Output of a DFT surrogate for real and hypothetical materials (not first-principles results):

Q: What does ML-DFT-r2SCAN give for a single Si ↔ Ti site swap in Ti₅Si₄ (Pnma) (charge: 0)?
A: The swap energy ΔE_swap for two nearby atoms is 3.99 eV.

Q: What does ML-DFT-r2SCAN give for a single Ag ↔ Au site swap in Ba₆Ag₃Au (P2₁/m) (charge: 0)?
A: The swap energy ΔE_swap for two nearby atoms is -0.07 eV.

Task: estimate the ML-DFT-r2SCAN result for a single Li ↔ Hf site swap in Li₆Hf₆ICl₁₈ (P1) (charge: 0).
Answer: swap energy ΔE_swap for two nearby atoms 2.24 eV

Task: estimate the ML-DFT-r2SCAN result for Si and V on each other's sites in V2Si (I4/mmm) (charge: 0).
Answer: swap energy ΔE_swap for two nearby atoms 2.60 eV

Q: What does ML-DFT-r2SCAN give for Fe and Ag on each other's sites in FeNi6Ag (P4/mmm) (charge: 0)?
A: The swap energy ΔE_swap for two nearby atoms is -0.03 eV.

Q: What does ML-DFT-r2SCAN give for Ba and In on each other's sites in Ba3In(CO3)F7 (Cmcm) (charge: 0)?
A: The swap energy ΔE_swap for two nearby atoms is 2.46 eV.

Q: What does ML-DFT-r2SCAN give for Pd and Ir on each other's sites in HfZn3In2IrPd3 (P1) (charge: 0)?
A: The swap energy ΔE_swap for two nearby atoms is -0.15 eV.

Q: What does ML-DFT-r2SCAN give for Ag and Mn on each other's sites in Mn3Ag (Pnma) (charge: 0)?
A: The swap energy ΔE_swap for two nearby atoms is -0.06 eV.

Task: estimate the ML-DFT-r2SCAN result for a single Ru ↔ Pt site swap in V₂RuPt (I4/mmm) (charge: 0).
Answer: swap energy ΔE_swap for two nearby atoms 0.10 eV

Q: What does ML-r2SCAN+rVV10 give for a single Pb ↔ Sn site swap in Pb₃SnSe₄ (P4/mmm) (charge: 0)?
A: The swap energy ΔE_swap for two nearby atoms is -0.06 eV.

Task: estimate the ML-DFT-r2SCAN result for a single Hg ↔ Zn site swap in HgZn₂Al₃ (P-3m1) (charge: 0).
Answer: swap energy ΔE_swap for two nearby atoms -0.07 eV

Task: estimate the ML-DFT-r2SCAN result for a single Si ↔ Zr site swap in zirconium orthosilicate (ZrSiO₄) (I4₁/a) (charge: 0).
Answer: swap energy ΔE_swap for two nearby atoms 6.13 eV

Task: estimate the ML-DFT-r2SCAN result for Au and In on each other's sites in Sc2In3Bi3Au6 (P3m1) (charge: 0).
Answer: swap energy ΔE_swap for two nearby atoms 0.82 eV

Q: What does ML-DFT-r2SCAN give for a single Mg ↔ Sm site swap in Sm₂MgSn₂ (P4/mbm) (charge: 0)?
A: The swap energy ΔE_swap for two nearby atoms is 1.67 eV.

Task: estimate the ML-DFT-r2SCAN result for a single Zr ↔ Cu site swap in Ru₄ZrCu₃ (Pm-3m) (charge: 0).
Answer: swap energy ΔE_swap for two nearby atoms 0.53 eV

Task: estimate the ML-DFT-r2SCAN result for a single Ti ↔ Fe site swap in Ti₄Fe (I4/m) (charge: 0).
Answer: swap energy ΔE_swap for two nearby atoms 0.95 eV